Approximate values: calculated results with some random noise added.

When C replacing Ge or Si at the interface between Si0.5Ge0.5 and the Si(110) substrate (incorporated dose: 1.19x10^14 at/cm2) (remark: the alloy is an ordered stand-in) is treated with approximate DFT-r2SCAN, the energy change on moving the impurity from the main interface site to a substitutional site in the third atomic layer of Si is about 0.08 eV.
[approximate DFT-r2SCAN] The vacancy formation energy for diffusion of the Ge_Ni-V_Ni complex in fcc nickel (Fm-3m, #225) is 1.37 eV.
As for Al on Hf's site next to F on O's site in HfZrO4 (Pc, an ordered alloy), the trap depth E_c − E_t (-1/0) with approximate DFT-HSE06 comes out at 0.55 eV.
Applied to the vacancy–Sb complex (V_O–Sb_Ge) in rutile germanium oxide (P42/mnm, #136) (remark: at or just beyond a band edge in HSE06), approximate DFT-HSE06 gives the trap depth E_c − E_t (0/+1) as about -0.50 eV.
In the approximate DFT-HSE06 description of diffusion of the P_As-V_As complex in zincblende gallium(III) arsenide (F-43m, #216, +1 charge state), the highest transition state energy for dopant hopping is about 2.48 eV.
The approximate r2SCAN+rVV10 with HSE06 band edges value of the valence-band offset (WSe2 minus WS2) for a vertical WS2/WSe2 heterostructure of monolayers (remark: this method failed a lab check: barrier for holes) is 1.41 eV.
We report the approximate HSE06 with spin–orbit coupling conduction-band offset (In0.4375Al0.5625As0.125P0.875 minus AlAs0.8125P0.1875) for AlAs0.8125P0.1875/In0.4375Al0.5625As0.125P0.875 on GaAs(001) as 0.47 eV.
If you need the binding energy (neutral defects, energy cost of separating the pair) for Hf on In's site next to Sn on Ga's site in InGaZnO4 (P2/m, an ordered alloy) (remark: Hf_In–Sn_Ga(+2) can rearrange into a lower defect), approximate DFT-HSE06 gives -0.2 eV.
As for F on O's site next to a vacancy of O in alpha-Al2O3 (R-3c) (remark: F_O–v_O(-2) has rearranged away from the named sites), the trap depth E_c − E_t (-2/-1) with approximate DFT-HSE06 comes out at about 0.6 eV.
